Read every value below as a machine-learned estimate of what the stated method would give, not as a calculation or measurement. Some random noise has been added.

In this work, the neutral-interstitial binding energy for a single Cr interstitial held at the vacancy-dopant cluster Bi3V in Si-I at the surrogate DFT-HSE06 level is about 1.2 eV.
Within the surrogate DFT-HSE06 approximation, the binding energy (positive if they attract) (between neutral defects) for the (Sb_Si–C_Si) defect complex in silicon-I takes the value 0.35 eV.
The surrogate DFT-HSE06 prediction for the binding energy of the added interstitial of the complex formed when an interstitial F atom joins a vacancy whose nearest neighbours include two In in diamond-cubic Ge (Fd-3m) (remark: all defects neutral) is about 1.8 eV.
Evaluating the binding energy (positive if they attract) (between neutral defects) for the Y-Na pair (Y_Si–Na_i) in zinc-blende SiGe (F-43m, #216, ordered alloy phase) with surrogate DFT-HSE06 gives 1.92 eV.
The short answer is that the surrogate DFT-HSE06 interstitial trapping energy for a dopant-vacancy complex of composition B4V in diamond cubic Si with one B atom in an interstitial position attached (remark: all defects neutral) is 4.2 eV.
For reference, the surrogate DFT-HSE06 total complex binding energy (summed formation energies of the neutral constituents minus that of the neutral cluster) for a dopant-vacancy complex of composition Ga3AsV in silicon-I is about 5.5 eV.
Note on the Sn-F pair (Sn_Si–F_i) in zinc blende SiGe (ordered alloy): E_bind for neutral defects (positive means attraction) with surrogate DFT-HSE06 is 0.7 eV.
The surrogate DFT-HSE06 pair binding energy for neutral defects (isolated defects minus complex) for Ru on Si's site next to S on Ge's site in zinc-blende SiGe (F-43m, an ordered alloy) is about 1.8 eV.
With surrogate DFT-HSE06, the binding energy of the complex (neutral defects, positive if bound) for the aluminum-sodium pair (Al_Si–Na_Si) in zinc-blende Si₀.₅Ge₀.₅ (F4̄3m, #216, an ordered alloy) is 0.65 eV.
At the surrogate DFT-HSE06 level, the binding energy Eb for neutral pair from neutral constituents (positive = bound) for an interstitial Ru atom adjacent to an O atom occupying a Si lattice site (Ru_{i}–O_{Si}) in zinc-blende Si0.5Ge0.5 (compositionally ordered alloy) is 1.9 eV.
